* Ca5Mg6Zn3Ga4Pt4 (Pnma): ML-r2SCAN meta-GGA lightness (L*) 82.5
* hexagonal intermetallic YPd₂Al (P6₃/mmc): ML-r2SCAN meta-GGA Debye characteristic temperature 296 K
* Cr4AsP2 (Cmcm): ML-r2SCAN meta-GGA resistivity–mean free path product along the worst axis 64 ×10⁻¹⁶ Ω m²
* monoclinic barium gadolinium fluoride (Ba₂GdF₇) (P2₁/c): ML-r2SCAN+rVV10 elastic constant C13 47 GPa